Estimated by a model fitted to DFT

formula, symmetry, system, theory, result
rhombohedral YOF, -, vacancy-mediated La_Y (V_Y partner) carrying total charge -3, surrogate r2SCAN, migration energy 3.13 eV
GeO2, P42/mnm, "diffusing In interstitials, q = +1, rutile", ML-r2SCAN, hopping barrier for long-range diffusion 0.71 eV